Estimates, from a fitted model

For each compound: ML-estimated elastic constant c11 [GPa]; ML-estimated highest phonon frequency [cm⁻¹]; ML-estimated polycrystalline bulk modulus [GPa]; ML-estimated polycrystalline shear modulus [GPa]; ML-estimated formation enthalpy [eV per atom]
SrAl3: 86, 337, 52, 32.6, -0.26
Al0.2242Fe0.156Cu0.91Ge0.7098: 182, 334, 117, 51, -0.10
Fe0.76Ni0.24: 163, 291, 130, 60, -0.01
Ni0.99Mn0.01O: 322, 421, 190, 91, -1.26
Cd2Sn: 67, 109, 45.9, 16.3, -0.01
Mo0.1Ti0.9B1.97: 649, 894, 251, 250, -1.03
TlPt3: 246, 166, 196, 48.4, -0.10
Co2.1Ni4.9: 288, 292, 189, 84, -0.03